| Compound | Symmetry | Theory | Remark | Result |
|---|---|---|---|---|
| Cr₂Zr | No. 141 | ML-r²SCAN | - | incompressibility 84 GPa |
| C in Al at 500 K | - | ML-r²SCAN | - | segregation free energy at grain boundaries (ΔF_seg) -0.49 eV |
| Zr₃Si on an amorphous Al₂O₃ substrate, interfacial oxygen 7 nm⁻² | - | ML-r²SCAN | a learned potential made the glass | unrelaxed interfacial separation energy per unit area 2.55 J/m² |
| Mg3Al on amorphous ZrO2 | - | ML-r²SCAN | a learned potential made the glass | unrelaxed interfacial separation energy per unit area 2.02 J/m² |
| TcHfO₄(103) surface | No. 82 | ML-r2SCAN+U | - | surface energy 1.35 J/m² |
| AlSc₅N₄(310) surface | No. 87 | ML-r²SCAN | - | workfunction 2.91 eV |
| Mg₅Sr | No. 148 | ML-r²SCAN | - | incompressibility 30.5 GPa |
| La₂O₃ | No. 206 | ML-r2SCAN+rVV10 | - | me* 0.71 m0 |
| amorphous 70.1HfO₂–29.9Lu₂O₃ (mol%) | - | ML-r2SCAN+rVV10 | a learned potential made the glass | elastic modulus (E) 136 GPa |
| Mn3Cr2Cu4O12 | P-1 | ML-HSE | - | predicted band gap 1.59 eV |
| tetragonal MnO₂ (110)/orthorhombic Rb₂PtS₂ (011), lattice match 2 | - | ML-r2SCAN+rVV10 with HSE06 band edges | - | ΔEv (film relative to the substrate) -1.09 eV |
| YB₁₂ in contact with H-terminated diamond (111) | - | ML-r²SCAN | - | energy per unit interface area 1.41 J/m² |